Estimated by a model fitted to DFT

compound; theory; interface separation energy [J m-2]
Ca₃WO₆ (101̄)/Ba₂TiO₄ (001); ML-r²SCAN+rVV10; 1.34
BaAgP (101̄0)/CuPN₂ (101); ML-r²SCAN+rVV10; 2.12